Provenance: each value below was estimated by a machine-learned model emulating the named method, and none was calculated or measured. Some random noise has been added.

Note on an interstitial Fe atom added to the vacancy-centred Bi3V cluster in Ge: capture energy (drop in energy on adding one neutral interstitial to the neutral cluster) with surrogate HSE06 is about 1.1 eV.
Using surrogate HSE06, we find that the defect binding energy (pair and separate parts all uncharged, positive means bound) for Pd occupying one Ge site and the vanadium-on-Ge substitution in adjacent positions in the germanium lattice is 1.6 eV.
In the case of an interstitial Mn atom immediately neighbouring interstitial F in Si (Fd-3m), the defect-pair binding energy (all species neutral, positive for attraction) from surrogate HSE06 is 0.5 eV.
[surrogate HSE06] The pair stabilization energy (energy saved by combining two neutral defects into a neutral complex) for a defect pair in Ge (Fd-3m) with the Mo-on-Ge substitution next to La on a host lattice site is 2.0 eV.
Surrogate HSE06 puts the binding energy (neutral pair relative to its separate neutral parts, positive if bound) for one Ru atom in an interstitial position directly beside substitutional Au in Si at 1.5 eV.
In surrogate HSE06, the neutral-state binding energy associated with an extra Nb atom between lattice sites paired with Y on the Ge sublattice at nearest-neighbour distance in Ge is about 2.21 eV.
The binding energy (energy released when two neutral defects form a neutral pair) obtained with surrogate HSE06 for interstitial Cr immediately neighbouring the W_i defect in silicon is 1.0 eV.
Question: For the Pt_Si substitutional defect paired with As substituting for Ge at nearest-neighbour distance in SiGe (F-43m), what is the defect binding energy (pair and separate parts all uncharged, positive means bound) in surrogate HSE06? Answer: 1.4 eV.
If you need the interstitial trapping energy (energy before capture minus energy after, neutral charge states throughout) for silicon containing a single Cr interstitial attached to the dopant-decorated vacancy Zn2V, surrogate HSE06 gives about 2.47 eV.
